Estimates, from a fitted model

# ML-estimated static dielectric constant; ML-estimated volume per atom [Å³ per atom]; ML-estimated band-gap energy [eV]; ML-estimated thermal expansion coefficient [×10⁻⁶ K⁻¹]; ML-estimated nanoindentation hardness [GPa]
ScI<sub>3</sub>O<sub>4</sub>, 9.0 21.4 2.4 20.4 3.28
Ni3(PS4)2, 7.9 19.55 1.7 14.0 3.00
monoclinic Sr<sub>0.16</sub>Ca<sub>3.84</sub>LaB<sub>3</sub>O<sub>10</sub> (Cm), 11.2 13.02 6.2 7.5 6.3
SmMoO<sub>4</sub>Cl, 10.7 17.26 3.2 11.4 3.47
PbSn<sub>0.8</sub>Ti<sub>0.2</sub>O<sub>3</sub>, 131 13.72 3.5 8.6 4.61
Sr<sub>4</sub>NdB<sub>3</sub>O<sub>10</sub>, 11.0 13.95 5.8 9.7 5.9
FeBa<sub>2</sub>BiO<sub>6</sub>, 25.3 14.17 1.4 9.7 7.3
Rb<sub>5</sub>La<sub>2</sub>Al<sub>3</sub>O<sub>10</sub>, 11.5 17.43 5.2 13.2 4.43
DySnVO6, 14.6 12.69 3.0 5.8 7.4
Na<sub>2</sub>SnSb<sub>2</sub>, 18.3 31.2 0.60 26.8 1.24
Ba2DyNbCe0.0153La0.0027O6.04, 41.1 15.14 3.8 7.5 7.3
KLaNb2O7, 58 14.62 3.5 11.9 5.8
Gd2ZrTi3Nb2O16, 30.2 11.92 3.8 7.3 7.3
VH<sub>8</sub>Si<sub>2</sub>N<sub>5</sub>O<sub>3</sub>, 5.8 9.38 3.2 15.0 3.01
Sr<sub>2</sub>FeSi<sub>2</sub>O<sub>7</sub>, 8.7 14.04 3.7 9.4 6.3
Mn<sub>0.03</sub>Ni<sub>0.97</sub>WO<sub>4</sub>, 13.5 10.67 2.8 8.4 7.6